Approximate values: calculated results with some random noise added.

As for N in Co at 750 K, the minimum segregation energy with approximate r²SCAN comes out at -1.06 eV.
The table lists the approximate r²SCAN minimum segregation energy for O solute in Ti at 700 K as -0.13 eV.
System: Ga solute in Cu at 550 K; functional: approximate r²SCAN; minimum segregation energy: about -0.1 eV.
The approximate r²SCAN value of the minimum segregation energy for Si solute in Co at 700 K is about -0.4 eV.
Using approximate r²SCAN, we find that the minimum segregation energy for Ga solute in Ru at 800 K is about -0.72 eV.
Density functional theory with approximate r²SCAN puts the minimum segregation energy for Pt solute in W at 800 K at about -2.3 eV.
Approximate r²SCAN | Ru solute in Au at 750 K | minimum segregation energy | about -0.01 eV
With exchange and correlation described by approximate r²SCAN, the minimum segregation energy for Cr solute in Cu at 800 K is -0.12 eV.
The minimum segregation energy for Ca in Ta at 900 K, according to approximate r²SCAN, is -1.6 eV.
Going by approximate r²SCAN, the minimum segregation energy for Pd solute in Ru at 500 K should be -0.74 eV.
The approximate r²SCAN prediction for the minimum segregation energy of Cr solute in Pt at 900 K is about -0.3 eV.
For the minimum segregation energy of Y in Mo at 550 K, approximate r²SCAN yields about -2.14 eV.
Property: minimum segregation energy; system: Zr solute in Al at 450 K; approximate r²SCAN value: -0.9 eV.
Result for Mo solute in Ag at 850 K, approximate r²SCAN level, minimum segregation energy: -0.05 eV.
The approximate r²SCAN number for the minimum segregation energy of P solute in Pd at 400 K is -1.74 eV.
When W solute in Pt at 750 K is treated with approximate r²SCAN, the minimum segregation energy is -0.03 eV.
With the approximate r²SCAN functional, the minimum segregation energy for Ca in Ta at 900 K works out to -1.68 eV.
The approximate r²SCAN minimum segregation energy for Re solute in Pt at 500 K is about -0.3 eV.
